Rough figures, taken from calculations and perturbed at random

wurtzite GaN, fluorine–silicon complex (F_N–Si_Ga) by approximate DFT-HSE06 -> binding energy (positive if they attract) (Fermi level at mid-gap) -1.31 eV